Estimated by a model fitted to DFT

Formula	System	Method	Remark	Result
c-silicon	substitutional Mn complexed with substitutional Ag	surrogate HSE	shallow levels aren't counted	(-1/0) defect level above the top of the valence band 0.74 eV
m-hafnia	Nb substitutional on Hf complexed with a C substitutional on Hf	ML-predicted HSE	shallow levels aren't counted	(+1/+2) defect level above the top of the valence band 0.55 eV